Y<sub>4</sub>Zn<sub>8</sub>Ga<sub>16</sub>Co<sub>2</sub>Sn in P3m1 was studied in ML-r²SCAN, where its elastic tensor component C<sub>11</sub> equals 149 GPa.

Within ML-r²SCAN+rVV10 shifted to the HSE06 gap, CH4N8S4 in Pc is found to have an Abbe number V<sub>d</sub> of 17.0.

Within ML-r²SCAN, Cs<sub>2</sub>C<sub>2</sub>O<sub>4</sub> in P2<sub>1</sub>/c is found to have an infrared intensity I<sub>IR</sub> of the strongest IR-active phonon of 1485 km/mol.

TiNbMoPd in Fm-3m was studied in ML-r²SCAN, where its mean atomic volume equals 16.0 Å^3/atom.

TiZrB4 in Immm was studied in ML-r²SCAN, where its mean imaginary part of the interband dielectric function from 800 to 2500 nm equals 33.1.

Within ML-r²SCAN, Ca<sub>3</sub>Au<sub>4</sub>Ge<sub>4</sub> in Immm is found to have a volume-normalised absorption cross-section of a small spherical particle in water over 700–1350 nm of 7.62 μm²/μm³.

La<sub>3</sub>Ag<sub>3</sub>TiS<sub>8</sub> in R-3m was studied in ML-r²SCAN, where its bulk modulus equals 56 GPa.

LaMg<sub>5</sub>CuNi<sub>3</sub> in P3m1 was studied in ML-r²SCAN, where its mean imaginary part of the interband dielectric function from 800 to 2500 nm equals 45.1.

Within ML-r²SCAN, BaFe<sub>2</sub>ZrF<sub>8</sub> in I4/mmm is found to have an estimated rate of change of the minimum vertical gap with the natural logarithm of volume of -0.13 eV.

Within ML-DD-RSH-CAM, a Pm atom occupying a Cd lattice site (Pm<sub>Cd</sub>) in Ag<sub>2</sub>CdSnSe<sub>4</sub> in I-4 (remark: further charges may be stable; 4f levels left out) is found to have an E<sub>CBM</sub> - E(+1/0) of 0.03 eV.

AgPd2S4 in Fd-3m was studied in ML-r²SCAN, where its vibrational free energy F<sub>vib</sub> at T = 200 K equals 16.5 meV atom⁻¹.

PdTiO<sub>4</sub> in I4<sub>1</sub>md was studied in ML-r²SCAN, where its elastic tensor component C<sub>13</sub> equals 167 GPa.

CsRhTeH<sub>6</sub> in P312 was studied in ML-r²SCAN, where its estimated direct gap E<sub>g</sub>^dir equals 1.91 eV.

Zn on the Te site (Zn<sub>Te</sub>) in Hg<sub>2</sub>ZnBeTe<sub>4</sub> in I-42m (in the growth environment that most promotes this defect) was studied in ML-r²SCAN+rVV10 with HSE06 band edges (remark: further charges may be stable), where its formation energy E<sub>f</sub> of the defect with charge 0 for a Fermi level at the top of the valence band equals 2.15 eV.

Within ML-r²SCAN, EuBi<sub>2</sub>O<sub>4</sub>Cl in P4/mmm (T = 300 K) is found to have a median group velocity of heat-carrying phonons of 2.14 km/s.

AgGaO2 in C2/c was studied in ML-r²SCAN+U, where its estimated direct gap E<sub>g</sub>^dir equals 1.49 eV.